CaY2ZrO6 in R3, Er on Ca's site / ML-r²SCAN with HSE06 band edges (remark: further charges may be stable; 4f levels left out) / (1+/0) charge transition level above the VBM: 5.46 eV
Ca3MnN6Zr2 in C2/m, #12, niobium-on-manganese substitution (NbMn) / ML-HSE06 (remark: further charges may be stable) / (1+/0) charge transition level above the VBM: 1.18 eV
CaO2Sr in I4_1/amd, #141, samarium-on-calcium substitution (SmCa) / ML-r²SCAN with HSE06 band edges (remark: further charges may be stable; 4f levels left out) / (1+/0) charge transition level above the VBM: 5.00 eV
O8P2W in C2/m, #12, hydrogen at an interstitial site (H_i) / ML-HSE06 (remark: further charges may be stable) / (1+/0) charge transition level above the VBM: 2.64 eV
CuMgVO4 in Cmcm, interstitial H / ML-HSE06 (remark: further charges may be stable) / (1+/0) charge transition level above the VBM: 0.94 eV
Hf2PdS4 in C2/m, #12, native hafnium interstitial (Hf_i) / ML-HSE06 (remark: further charges may be stable) / (1+/0) charge transition level above the VBM: 1.17 eV
tetragonal β-bismuth oxide, palladium-on-bismuth substitution (PdBi) / ML-r²SCAN with HSE06 band edges (remark: further charges may be stable) / (1+/0) charge transition level above the VBM: 0.88 eV
orthorhombic Dy2O5Ti, fluorine-on-oxygen substitution (FO) / ML-r²SCAN with HSE06 band edges (remark: further charges may be stable; 4f levels left out) / (1+/0) charge transition level above the VBM: 4.28 eV
Cd2S4Se4Si3 in P-4, #81, aluminum-on-silicon substitution (AlSi) / ML-r²SCAN+rVV10 with HSE06 band edges (remark: further charges may be stable) / (1+/0) charge transition level above the VBM: 0.43 eV
digallium pentatelluride in I4/m, #87, fluorine-on-tellurium substitution (FTe) / ML-HSE06 (remark: further charges may be stable) / (1+/0) charge transition level above the VBM: 0.92 eV
AlCuPtS4 in I-4, #82, fluorine-on-sulfur substitution (FS) / ML-r²SCAN with HSE06 band edges (remark: further charges may be stable) / (1+/0) charge transition level above the VBM: 0.76 eV
MgSeO4 in Pnma, Zr on Mg's site / ML-r²SCAN with HSE06 band edges (remark: further charges may be stable) / (1+/0) charge transition level above the VBM: 3.32 eV